Machine-learning estimates, not calculations

* YZn(110) [Pm-3m] with a Ni(100) [Fm-3m] overlayer: ML-r²SCAN+rVV10 work of separation 4 J/m²
* R-3m Sb(0001) on P63/mmc Dy(0001): ML-r²SCAN+rVV10 work of separation 1.5 J/m²
* Pm-3m Ni3Si(111) on R-3c Cr2O3(0001): ML-r²SCAN+rVV10 (remark: this method failed a lab check: work of separation) work of separation 1.9 J/m²
* KNdS2(0001) [R-3m] with an YB4(100) [P4/mbm] overlayer: ML-r²SCAN+rVV10 (remark: this method failed a lab check: work of separation) work of separation 1.1 J/m²
* Ti(0001) on ZrSi(210) (FeB structure): ML-r²SCAN+rVV10 (remark: this method has passed no lab check, and failed one on pairs that react) work of separation 3.8 J/m²
* CaCl2(010) [Pnnm] with a ScS(100) [Fm-3m] overlayer: ML-r²SCAN+rVV10 (remark: this method failed a lab check: work of separation) work of separation 0.3 J/m²
* Nb21S8(100) [I4/m] with a TaRu(110) [P4/mmm] overlayer: ML-r²SCAN+rVV10 work of separation 4 J/m²
* Ru(10-11) [P63/mmc] with a Pd(110) [Fm-3m] overlayer: ML-r²SCAN+rVV10 work of separation 4.2 J/m²
* Nb3Si(100) [P42/n] with a ZrS(001) [P4/nmm] overlayer: ML-r²SCAN+rVV10 work of separation 2.3 J/m²
* PtSn(10-10) [P63/mmc] with a PtSi(101) [Pnma] overlayer: ML-r²SCAN+rVV10 work of separation 1.8 J/m²
* RbLaO2(10-14) [R-3m] with a Li(100) [Im-3m] overlayer: ML-r²SCAN+rVV10 (remark: this method failed a lab check: work of separation) work of separation 0.5 J/m²
* La(001) on WSi2(110) (molybdenum disilicide structure): ML-r²SCAN+rVV10 (remark: this method has passed no lab check, and failed one on pairs that react) work of separation 2.7 J/m²
* Mo2C(010) [Pbcn] with a LaPd3(110) [Pm-3m] overlayer: ML-r²SCAN+rVV10 work of separation 3.5 J/m²
* Ta2AlC(0001) [P63/mmc] with a FePd(101) [P4/mmm] overlayer: ML-r²SCAN+rVV10 work of separation 4.9 J/m²
* RbI(110) [Fm-3m] with an ErAuSn(110) [F-43m] overlayer: ML-r²SCAN+rVV10 work of separation 0.5 J/m²
* Zr2InN(0001) [P63/mmc] with a NbP(001) [I41md] overlayer: ML-r²SCAN+rVV10 work of separation 4.1 J/m²
* SiO2(100) [P41212] with a FeNi3(110) [Pm-3m] overlayer: ML-r²SCAN+rVV10 (remark: this method failed a lab check: work of separation) work of separation 2.6 J/m²
* Rh(111) on SrF2(110) (fluorite structure): ML-r²SCAN+rVV10 (remark: this method failed a lab check: a work of adhesion's change between two substrates) work of separation 0.6 J/m²
* AlP(110) [F-43m] with a WO3(001) [P4/nmm] overlayer: ML-r²SCAN+rVV10 work of separation 0.8 J/m²
* BaTe2(112) [I4/mcm] with an AlInP2(112) [P-4m2] [zincblende (110)] overlayer: ML-r²SCAN+rVV10 work of separation 0.7 J/m²
* GdTaO4(010) [P2/c] with an YSi2(11-20) [P6/mmm] overlayer: ML-r²SCAN+rVV10 (remark: this method failed a lab check: work of separation) work of separation 0.9 J/m²
* K2Te(110) [Fm-3m] with a BaTe3(100) [P-421m] overlayer: ML-r²SCAN+rVV10 work of separation 0.5 J/m²
* Ti2GaC(0001) [P63/mmc] with a PtSi(100) [Pnma] overlayer: ML-r²SCAN+rVV10 work of separation 4.5 J/m²
* RbSmO2(0001) [R-3m] with a CrGeTe3(0001) [R-3] overlayer: ML-r²SCAN+rVV10 work of separation 0.4 J/m²
* KNdTe2(10-14) [R-3m] with a Pt3Te4(0001) [R-3m] overlayer: ML-r²SCAN+rVV10 (remark: this method failed a lab check: work of separation) work of separation 0.4 J/m²
* ZrNi3(0001) [P63/mmc] with a PrCd(111) [Pm-3m] overlayer: ML-r²SCAN+rVV10 work of separation 3.1 J/m²
* BaTe2(100) [I4/mcm] with a Co(111) [Fm-3m] overlayer: ML-r²SCAN+rVV10 (remark: this method failed a lab check: work of separation) work of separation 1.4 J/m²
* LaSn3(110) [Pm-3m] with a Tm(10-11) [P63/mmc] overlayer: ML-r²SCAN+rVV10 work of separation 2.5 J/m²
* Bi(0001)–NaTaO3(001) (orthorhombic perovskite structure) interface: ML-r²SCAN+rVV10 (remark: this method failed a lab check: a work of adhesion's change between two substrates) work of separation 0.3 J/m²
* Sr2Nb2O7(010) [Cmc21] with a BiFeO3(11-20) [R3c] overlayer: ML-r²SCAN+rVV10 work of separation 1.1 J/m²
* Na(110)–ReB2(11−20) (rhenium diboride structure) interface: ML-r²SCAN+rVV10 (remark: this method has passed no lab check, and failed one on pairs that react) work of separation 1.8 J/m²
* Fm-3m TbAs(100) on C2/m HgCdO2(100): ML-r²SCAN+rVV10 (remark: this method failed a lab check: work of separation) work of separation 1.5 J/m²